crystal & method & remark & work of separation [J/m²] \\
\hline
HgCdTe$_2$(100) [P-4m2] [zincblende (110)]/zinc tin antimonide (110) [I-42d] stack & ML-r2SCAN+rVV10 & this method failed a lab check & 0.83 \\